Wherever a method is named below, the value is a machine-learned estimate of what it would give, not a calculation or measurement. Some random noise has been added.

Turning to an extra hafnium atom between lattice sites at the interface that Ge (110) forms with Mo3Ge (remark: an idealized interface), the ML-estimated r²SCAN interface segregation energy (lowest-energy interface site minus semiconductor bulk site) amounts to about -3.36 eV.
Based on ML-estimated r²SCAN, the segregation energy (final minus initial energy as the dopant leaves the semiconductor interior for the best interface site) for the Fe_i defect at the interface between Hf4CuSi4 and Si (110) (remark: an idealized interface) is estimated at -2.71 eV.
Next is the Sc_i defect at the boundary between Ge (001) and a film of TiAl2 (remark: an idealized interface), where ML-estimated r²SCAN puts the dopant segregation energy (best interface site relative to the semiconductor interior, negative if the interface is preferred) at about -1.7 eV.
Our ML-estimated r²SCAN estimate of the energy of segregation (dopant at the optimal interface site minus dopant in the semiconductor) for an interface between YGa6 (relaxed from COD 1523759) and Ge (001) containing the Sc_i defect (remark: an idealized interface) is -1.19 eV.
For tin substituting for Si at the TaYO4/Si (001) interface (remark: an idealized interface; a learned potential made the glass), the segregation energy per atom (most stable interface position minus a position inside the semiconductor) at the ML-estimated r²SCAN level of theory is 0.15 eV.
The ML-estimated r²SCAN interfacial dopant segregation energy for chlorine at an interstitial site in the interfacial region of RhSn2 (relaxed from COD 1523795)/Si (001) (remark: an idealized interface) is -4.1 eV.
Modelling an extra molybdenum atom between lattice sites at the plane of contact between Pd2As (relaxed from COD 9012381) and Si (001) (remark: an idealized interface) with ML-estimated r²SCAN, one finds that the segregation energy (negative when the best interface site is more stable than a site inside the semiconductor) is -1.45 eV.
The interfacial segregation energy (energy at the preferred interface site, taking the semiconductor interior as zero) obtained with ML-estimated r²SCAN for the boron-on-Si substitution at the junction of PtGe2 and Si (110) (remark: an idealized interface) is -0.8 eV.
ML-estimated r²SCAN puts the segregation energy (best interface site versus semiconductor bulk, negative values favour pile-up) for the Mg_Si substitutional defect at the interface of Si (001) with an overlayer of Au3Cu (remark: an idealized interface) at -2.1 eV.
The ML-estimated r²SCAN result for the interface segregation energy (lowest-energy interface site minus semiconductor bulk site) of an extra boron atom between lattice sites at the plane of contact between Sb and Si (001) (remark: an idealized interface) is -2.17 eV.
With ML-estimated r²SCAN, the segregation energy per atom (most stable interface position minus a position inside the semiconductor) for a single fluorine interstitial at the interface that Si (001) forms with CuS2 (remark: an idealized interface) is -1.4 eV.
Applied to substitutional bismuth on the Si site where Ti meets SiGe (110) (remark: an idealized interface), ML-estimated r²SCAN gives the dopant segregation energy (best interface site relative to the semiconductor interior, negative if the interface is preferred) as -1.0 eV.
For one iron atom in an interstitial position at the interface of SiGe (001) with an overlayer of Re (remark: an idealized interface), ML-estimated r²SCAN gives the segregation energy (energy change on moving the dopant from inside the semiconductor to its most stable interface site) as -2.5 eV.
Next is the O_i defect where VRh (relaxed from COD 1523175) meets Ge (111) (remark: an idealized interface), where ML-estimated r²SCAN puts the segregation energy at -1.2 eV.
System: the ruthenium interstitial at the junction of Bi (arsenic type) and Si (111) (remark: an idealized interface); functional: ML-estimated r²SCAN; best-site segregation energy (interface minus semiconductor interior): about -0.72 eV.
